Learned estimates of DFT results for real and hypothetical materials.

ML-r2SCAN+rVV10 with HSE06 band edges predicts that Pd(111) in contact with wurtzite-structured GaN(10−10) has a φBn of 1.8 eV.
ML-r2SCAN+rVV10 with HSE06 band edges predicts that NiAl(110) on In2O3(110) (bixbyite structure) has a φBn of -0.3 eV.
ML-r2SCAN+rVV10 with HSE06 band edges predicts that Tl(0001) in contact with Hf-ended orthorhombic perovskite-structured SrHfO3(010) has a φBn of 2.2 eV.
ML-r2SCAN+rVV10 with HSE06 band edges predicts that Ag(111) in contact with BN(110) (zinc blende type) has a φBn of 2.1 eV.
ML-r2SCAN+rVV10 with HSE06 band edges gives Ag(111) in contact with rutile-structured SnO2(110) a φBn of -0.3 eV.
ML-r2SCAN+rVV10 with HSE06 band edges gives Cu3Au(111) in contact with Si3N4(0001) (α-silicon nitride type) a φBn of 4.1 eV.
ML-r2SCAN+rVV10 with HSE06 band edges gives Be(0001) on NaF(001) (rock salt structure) a φBn of 5.2 eV.
ML-r2SCAN+rVV10 with HSE06 band edges gives TiAl(101) in contact with scheelite-structured BaWO4(001) a φBn of 1.4 eV.
ML-r2SCAN+rVV10 with HSE06 band edges gives CuZn(110) in contact with rutile-structured ZnF2(110) a φBn of 1.3 eV.
ML-r2SCAN+rVV10 with HSE06 band edges predicts that Na(110) in contact with SiC(11−20) (4H type) has a φBn of 1.5 eV.
ML-r2SCAN+rVV10 with HSE06 band edges predicts that In(101) on NaF(110) (rock salt structure) has a φBn of 2.9 eV.
ML-r2SCAN+rVV10 with HSE06 band edges gives Ni(001) on LaAlO3(10−10) (rhombohedral perovskite structure) a φBn of 2.0 eV.
ML-r2SCAN+rVV10 with HSE06 band edges gives Pb(111) in contact with SiO2(001) (α-cristobalite type) a φBn of 3.3 eV.
ML-r2SCAN+rVV10 with HSE06 band edges predicts that Ir(001) in contact with monoclinic tungsten trioxide-structured WO3(−101) has a φBn of 0.1 eV.
ML-r2SCAN+rVV10 with HSE06 band edges predicts that Ni(111) on TeO2(101) (paratellurite structure) has a φBn of 1.8 eV.
ML-r2SCAN+rVV10 with HSE06 band edges predicts that Zn(0001) on Sr-ended SrZrO3(010) (orthorhombic perovskite structure) has a φBn of 1.8 eV.